# A fitted model's guesses for known or invented materials

Calculations on amorphous Ti0.6Hf0.4O1.71N0.19 on monolayer WS2 with ML-r²SCAN with hybrid band edges (remark: a learned potential made the glass; this method failed a lab check) yield an electron barrier of 0.4 eV.
Calculations on B₀.₅La₀.₅O₀.₉₁N₀.₃₉ on top of 4H-SiC with ML-r²SCAN with hybrid band edges (remark: a learned potential made the glass; this method failed a lab check) yield an electron barrier of 0.8 eV.
Calculations on Y₀.₇Si₀.₃O₁.₆₅ on top of monolayer molybdenum disulfide with ML-r²SCAN with hybrid band edges (remark: a learned potential made the glass; this method failed a lab check) yield an electron barrier of 3.3 eV.
With ML-r²SCAN with hybrid band edges, we obtain for amorphous Tm0.9N0.1O1.6 on Ge (remark: a learned potential made the glass; this method failed a lab check; 4f levels left out) an electron barrier of 2.6 eV.
With ML-r²SCAN with hybrid band edges, we obtain for Pd₀.₈B₀.₂O₁.₃₈N₀.₃₅ on top of gallium nitride (remark: a learned potential made the glass; this method failed a lab check) an electron barrier of 0.5 eV.
With ML-r²SCAN with hybrid band edges, we obtain for Zr₀.₆Si₀.₄O₁.₂₂N₀.₅₂ on top of gallium nitride (remark: a learned potential made the glass; this method failed a lab check) an electron barrier of 1.4 eV.
With ML-r²SCAN with hybrid band edges, we obtain for Ta₀.₉Al₀.₁O₂.₄ on top of 4H-SiC (remark: a learned potential made the glass; this method failed a lab check) an electron barrier of 0.3 eV.
Calculations on InYO₃ on top of gallium nitride with ML-r²SCAN with hybrid band edges (remark: a learned potential made the glass; this method failed a lab check) yield an electron barrier of -0.6 eV.